ML estimates for real and hypothetical materials:

- ZnV(HfO3)2 in R-3: ML-r2SCAN+U mean phonon frequency 337 cm-1
- BaSnSeO<sub>6</sub> in P-31c: ML-r²SCAN mean phonon frequency 378 cm-1
- TiSe<sub>5</sub> in Cmcm: ML-r2SCAN+rVV10 mean phonon frequency 161 cm-1
- tau-boride Ti<sub>3</sub>Co<sub>20</sub>B<sub>6</sub>: ML-r²SCAN mean phonon frequency 288 cm-1
- YSbO<sub>4</sub> in P2/m: ML-r2SCAN+rVV10 mean phonon frequency 372 cm-1
- ScCoSn in Pnma: ML-r²SCAN mean phonon frequency 165 cm-1
- cubic europium difluoride: ML-r²SCAN mean phonon frequency 197 cm-1
- Na<sub>4</sub>Np<sub>3</sub>TaN<sub>8</sub> in R-3m: ML-r²SCAN mean phonon frequency 302 cm-1